Surrogate-model predictions

compound  system  method  binding energy (positive if they attract) (Zr_Hf(0) + K_i(0) → Zr_Hf–K_i(0)) [eV]
baddeleyite-type HfO2  potassium at an interstitial site neighboring a zirconium-for-hafnium substitution  ML-HSE06  0.36